At the ML-HSE06 level, Mo7Ta16AsO48 (Fmmm) shows an estimated bandgap of 0.4 eV. According to an ML model of the study of adsorption in HSE06 (starting from r2SCAN's structures), the orthorhombic NiGa(110) surface (#62) has a CO adsorption energy (HSE06) of -1.4 eV. According to ML-RPBE, the (111) surface of ScHf2Co2 (P4/mbm) has a work function φ of 3.6 eV. According to ML-r²SCAN, the rhombohedral NaLuTe2(01-12) surface (#166) has a VBM depth below vacuum of 5.3 eV. According to ML-r²SCAN, the (0001) surface of BaSnN2 (R-3m) has a VBM depth below vacuum of 1.6 eV. At the ML-r2SCANh level, tetragonal Sr4Al4Cd4SiTe12 (#75) shows a ΔE_f of -1.0 eV atom⁻¹. According to ML-r²SCAN, neutral V_Hf in tetragonal Ca3MgHf3ZrO12 (#76) (Hf-rich) has a formation energy E_f of 16.1 eV. At the ML-r²SCAN level, Cs2KZrSF5 (I4mm) shows a hole effective mass m_h* of 4 m0. At the ML-r2SCAN+rVV10 with HSE06 band edges level, LaInO3(001) covered by Pb(001) shows an n-type Schottky barrier of 1.5 eV. According to ML-r²SCAN, the cubic PdSi2(111) surface (#225) has a work function φ of 4.7 eV. According to ML-PBEsol, monoclinic ZnCd7GaAg24Au7 (#11) has a bulk modulus B of 115 GPa. At the ML-r²SCAN level, amorphous Co53Si37Ta10 oxide (remark: a learned potential made the glass) shows an ε_s of 9. At the ML-r²SCAN level, amorphous Fe90Zr10 (remark: a learned potential made the glass) shows a formation energy per atom of 0.1 eV atom⁻¹. According to ML-r²SCAN, the triclinic NiCr2O7(10-1) surface (#2) has a surface energy γ of 0.3 J/m2. At the ML-r²SCAN level, orthorhombic CuGaMoO5 (#29) shows a static dielectric constant of 16. According to ML-r2SCAN+U and HSE06, triclinic Mg2CrWO6 (#1) has a static dielectric constant of 16. At the ML-r2SCAN+rVV10 level, bilayer Sb4S3Se3 (remark: this method failed a lab check) shows a separation energy per unit area of 0.31 J/m2. At the ML-r²SCAN level, orthorhombic Zn2GeO4 (#62) shows a r2SCAN-BTE orientationally averaged lattice thermal conductivity at 300 K in the isotopically pure limit of 11 W/m·K. According to ML-r2SCAN+rVV10, Pd(111) on TaN(10−11) (ε-TaN structure) (remark: this method failed a lab check) has an interface separation energy of 3.7 J/m2. At the ML-HSE06 level, monoclinic CdH2Cl2 (#12) shows an estimated bandgap of 5.4 eV. According to ML-r2SCAN with HSE06 band edges, O_i in rhombohedral Ca2Zr7O16 (#148) (Δμ at the growth limit of lowest defect ΔH_f) (remark: further charges may be stable) has a formation energy with the Fermi level at midgap of 0.8 eV. At the ML-r2SCAN+rVV10 level, Mo-terminated Mo2B(001) covered by Fe(110) (remark: this method failed a lab check) shows an interface separation energy of 5.2 J/m2. According to ML-r2SCAN+rVV10 with HSE06 band edges, Pnma YF3(010) on F-43m AlAs(110) has a valence band offset of YF3 with respect to AlAs of -6.2 eV. According to ML-r²SCAN, the (Rh_Si + Si_Rh) defect complex in monoclinic Rh3Si (#12) (charge: 0) has an energy cost of swapping two nearby atoms of 1.7 eV. According to ML-HSE06, orthorhombic Li2CaSiS4 (#18) has an estimated bandgap of 3.9 eV. At the ML-r²SCAN level, monoclinic SrCaU2O8 (#10) shows an electronic contribution to the dielectric constant from r2SCAN of 4.9. At the ML-r²SCAN level, HfTa5C4 (C2/m) shows an estimated bandgap of 0.0 eV. According to ML-r2SCAN+U, the monoclinic Au2Fe2Ge4O13(011) surface (#11) (from the bulk band edges) has a VBM depth below vacuum of 6.9 eV. According to ML-r²SCAN, a neutral Pd vacancy in Sr2Pd2In (C2/c) (Pd-rich) has a formation energy E_f of 1.6 eV. At the ML-r2SCAN+rVV10 with HSE06 band edges level, TaON(111) covered by BaCO3(001) shows a valence band offset of BaCO3 with respect to TaON of 0.4 eV. At the ML model of a dielectric-dependent hybrid with spin–orbit coupling level, the junction between KTaO3 and NaNbO3 grown on NdScO3(001) (remark: this method failed a lab check) shows a valence band offset of KTaO3 with respect to NaNbO3 of -0.2 eV. At the ML-r²SCAN level, neutral V_Ge in orthorhombic ScFeGe (#58) (Ge-rich) shows a formation energy E_f of 3.2 eV.